Machine-learning estimates, not calculations

{"formula": "hexagonal Pr(0001)/cubic LaRh₂(111) interface", "xc": "estimated r²SCAN+rVV10", "work of separation (WoS) [J/m^2]": 2.53}